crystal; symmetry; case; functional; result
Ba2Au3; Cmcm; -; ML-DFT-r2SCAN; DOS at the Fermi level 0.506 per eV per atom
HfAlCdSbO7; P-31c; -; ML-DFT-r2SCAN; cohesive energy 5.52 eV atom⁻¹
AsGeS; R-3m; at T = 300 K; ML-r2SCAN+rVV10; lattice thermal diffusivity (D_lat) 7.0 mm²/s
C18H24ZnN10O6; P-1; -; ML-r2SCAN + spin-orbit coupling; valence-band spin-splitting constant 0.0000 eV Å
Rb2PdF2Cl2; Cmmm; -; ML-r2SCAN + spin-orbit coupling; spin-splitting coefficient α for conduction electrons 0.0000 eV Å
CuTi4Pt5; P4/mmm; -; ML-DFT-r2SCAN; transverse acoustic velocity 2.64 km s⁻¹
zinc silicon diarsenide; P1; at T = 300 K; ML-r2SCAN+rVV10; polycrystalline lattice thermal conductivity (100 nm grain size) 6.3 W/m-K
NaCrBiO5; P3m1; -; ML-r2SCAN+U; maximum on-site magnetic moment 1.27 μ_B